Crystal & Space group & Case & Functional & Migration barrier [eV] \\
\hline
Mn5Ge4O18 & P-42_1m & Mn vacancy diffusion, ion charge: 1, path: the easiest & ML-r2SCAN on a learned potential's paths & 2.82 \\
TiV3 & Fm-3m & vanadium vacancy diffusion, path: the easiest & ML-r2SCAN on a learned potential's paths & 0.56 \\
TiCo3B & P4/mbm & Ti vacancy diffusion, path: the easiest & ML-r2SCAN on a learned potential's paths & 2.28 \\
Sr2ZnO3 & C2/c & Zn migration by the vacancy mechanism, charge: 2, path: the easiest & ML-HSE06 on a learned potential's paths & 2.97 \\
BaY2ReIrH12 & R3m & H vacancy diffusion, ion charge: 2, path: the easiest & ML-r2SCAN on a learned potential's paths & 0.57 \\
CaNiO2 & Cmcm & O hopping between interstitial positions, ion charge: -2, path: the easiest & ML-HSE06 on a learned potential's paths & 1.28 \\
MgSnAsP & Pna2_1 & Mg hopping between interstitial positions, ion charge: 3, path: the easiest & ML-HSE06 on a learned potential's paths & 0.64 \\
kesterite-type Cu2ZnGeSe4 & - & Cu vacancy diffusion, ion charge: 1, path: the easiest & ML-HSE06 on a learned potential's paths & 0.97 \\
Pd4NiP10 & R3m & Pd migration by the vacancy mechanism, charge: 1, path: the easiest & ML-r2SCAN on a learned potential's paths & 2.13 \\
Na14Mn2S9 & P-3 & Na vacancy diffusion, ion charge: 1, path: the easiest & ML-HSE06 on a learned potential's paths & 0.50 \\
AgZnPaO4 & Imma & Ag hopping between interstitial positions, ion charge: 1, path: the easiest & ML-r2SCAN+U on a learned potential's paths & 0.13 \\
BeCu2O2 & I4_1/amd & Cu vacancy diffusion, ion charge: 1, path: the easiest & ML-HSE06 on a learned potential's paths & 0.67 \\
CuPtO3 & R-3 & Cu vacancy diffusion, ion charge: 1, path: the easiest & ML-r2SCAN on a learned potential's paths & 1.29 \\
ScSb3Se6 & R-3m & Se vacancy diffusion, ion charge: -2, path: the easiest & ML-r2SCAN+rVV10 on a learned potential's paths & 1.09 \\
Zn4TeS3 & P-43m & Zn vacancy diffusion, ion charge: 2, path: the easiest & ML-r2SCAN+rVV10 on a learned potential's paths & 0.98 \\
BeSe & F-43m & Se vacancy diffusion, ion charge: -2, path: the easiest & ML-HSE06 on a learned potential's paths & 2.35 \\
AlTi4Si3 & P6_3/mmc & Si vacancy diffusion, path: the easiest & ML-r2SCAN on a learned potential's paths & 1.09 \\
Mg2Al3Ir20 & I4/mmm & Ir hopping between interstitial positions, path: the easiest & ML-r2SCAN on a learned potential's paths & 0.89 \\
NaErS2 & R-3m & Er migration by the interstitial mechanism, charge: 1, path: the easiest & ML-r2SCAN on a learned potential's paths & 1.67 \\
Te7S6O32 & C2 & O vacancy diffusion, ion charge: -2, path: the easiest & ML-HSE06 on a learned potential's paths & 0.71 \\
GaAlP2 & P-4m2 & Al vacancy diffusion, ion charge: 3, path: the easiest & ML-r2SCAN+rVV10 on a learned potential's paths & 1.88 \\
LaMnSbO & P4/nmm & Mn migration by the vacancy mechanism, charge: 2, path: the easiest & ML-HSE06 on a learned potential's paths & 0.98 \\
Sr3Fe2Ge7 & R32 & Ge hopping between interstitial positions, path: the easiest & ML-r2SCAN on a learned potential's paths & 0.40 \\
ZnY2SnO6 & R3 & Zn hopping between interstitial positions, ion charge: 2, path: the easiest & ML-HSE06 on a learned potential's paths & 1.09 \\